Approximate values from a learned model for real and hypothetical materials (not calculations):

When Hf3Ge2 (space group P4/mbm) is calculated with ML-r²SCAN+rVV10, from the Fermi surface, the average plasma frequency ωp is 3.6 eV.
We ran ML-r²SCAN on Ta2Mo13 (space group P-1, no. 2) and found that its plasma frequency ωp is 6.8 eV.